Properties predicted by machine learning for possibly hypothetical materials (not simulated directly)

## amorphous Si63Ge16Zr11Al10 oxide
ML-r²SCAN with HSE06's shift results
remark: a learned potential made the glass; this method failed a lab check
estimated Tauc gap: 5.99 eV

## amorphous Bi48W35Ti9Ge8 oxide
ML-r²SCAN with HSE06's shift results
remark: a learned potential made the glass; this method failed a lab check
estimated Tauc gap: 3.78 eV

## silicon potassium boron oxynitride glass (Si0.53K0.27B0.2O0.642N0.569)
ML-r²SCAN with HSE06's shift results
remark: a learned potential made the glass; this method failed a lab check
estimated Tauc gap: 4.84 eV

## TeSiHfOx glass (Te:Si:Hf = 44:38:18)
ML-r²SCAN with HSE06's shift results
remark: a learned potential made the glass; this method failed a lab check
estimated Tauc gap: 3.96 eV

## amorphous Ge35Ba27B24Nb14 oxide
ML-r²SCAN with HSE06's shift results
remark: a learned potential made the glass; this method failed a lab check
estimated Tauc gap: 4.86 eV

## Ta0.57Si0.32Ge0.11O2.29 glass
ML-r²SCAN with HSE06's shift results
remark: a learned potential made the glass; this method failed a lab check
estimated Tauc gap: 5.00 eV

## Se0.72In0.18Te0.07As0.03 glass
ML-r²SCAN with HSE06's shift results
remark: a learned potential made the glass; this method failed a lab check
estimated Tauc gap: 1.15 eV

## Se0.5Ge0.26Al0.24 glass
ML-r²SCAN with HSE06's shift results
remark: a learned potential made the glass; this method failed a lab check
estimated Tauc gap: 1.47 eV

## amorphous Al36B25Bi22Si17 oxide
ML-r²SCAN with HSE06's shift results
remark: a learned potential made the glass; this method failed a lab check
estimated Tauc gap: 4.47 eV

## Ge0.54In0.46 glass
ML-r²SCAN with HSE06's shift results
remark: a learned potential made the glass; this method failed a lab check
estimated Tauc gap: 0.32 eV

## amorphous Si16In11Te73
ML-r²SCAN with HSE06's shift results
remark: a learned potential made the glass; this method failed a lab check
estimated Tauc gap: 0.90 eV

## Sr0.68Ti0.27B0.05O1.29 glass
ML-r²SCAN with HSE06's shift results
remark: a learned potential made the glass; this method failed a lab check
estimated Tauc gap: 4.64 eV

## amorphous Al54Hf46 oxynitride with 55% N
ML-r²SCAN with HSE06's shift results
remark: a learned potential made the glass; this method failed a lab check
estimated Tauc gap: 3.64 eV

## amorphous Bi88Zr12 oxide
ML-r²SCAN with HSE06's shift results
remark: a learned potential made the glass; this method failed a lab check
estimated Tauc gap: 3.05 eV

## amorphous Hf85Al15 oxynitride with 26% N
ML-r²SCAN with HSE06's shift results
remark: a learned potential made the glass; this method failed a lab check
estimated Tauc gap: 3.84 eV

## amorphous Ti69Fe31 oxide
ML-r²SCAN with HSE06's shift results
remark: a learned potential made the glass; this method failed a lab check
estimated Tauc gap: 3.90 eV